Estimated by a model fitted to DFT

Formula & Symmetry & Case & Method & Diffusion barrier [eV] \\
\hline
HfO2 & Pca21 & migration of interstitial W, polar orthorhombic, charge 0 & estimated HSE06 & 2.43 \\